Machine-learning estimates for known or invented materials

ML-r2SCAN+rVV10 run on Fm-3m CdF2(111) on R-3m TlSbTe2(0001) (remark: this method failed a lab check) finished: ideal work of separation (W_sep) = 0.27 J/m2
ML-HSE06 hybrid DFT run on NaCaZrO3(OH) in P2_1, no. 4, point defect Na_Ca (remark: further charges may be stable) finished: acceptor ionization energy (0/−1) = 0.83 eV
ML-r2SCAN+rVV10 run on amorphous Hf67N33 at 2.565 g/cm³ (remark: a learned potential made the glass) finished: Young's modulus (Y) = 190 GPa
ML-r2SCAN+rVV10 with HSE06 band edges run on Al (111)/monazite-structured LaPO4 (010) interface finished: n-SBH = 2.75 eV
ML-r2SCAN meta-GGA run on La3Si10Ge6Ir9Os6 in R3m, no. 160 finished: shear elastic modulus = 96 GPa
ML-r2SCAN with HSE06 band edges run on AlN (0001)/TiH2 interface (remark: this method failed a lab check) finished: n-SBH = 1.96 eV
ML-r2SCAN meta-GGA run on Y3Mg4Zn2Ge3Pd15 in Immm finished: bulk modulus K = 125 GPa
ML-r2SCAN+rVV10 with HSE06 band edges run on Sn (110)/RbCl (100) interface (remark: this method failed a lab check) finished: n-SBH = 3.25 eV
ML-r2SCAN meta-GGA run on Sc2CuAg in Pmma, no. 51 finished: ΔEf = -0.24 eV/atom
ML-r2SCAN+U+rVV10 run on MgSO3·5H2O (101) surface in P-1, no. 2 finished: ionization potential = 6.77 eV
ML-r2SCAN+rVV10 with HSE06 band edges run on P63/mmc Tc(10-10) on P4/nmm CaHCl(001) (remark: this method failed a lab check) finished: n-SBH = 1.59 eV
ML-r2SCANh run on HfSi7NiP12Os3 in F-43m finished: electronic contribution to the dielectric constant = 15.7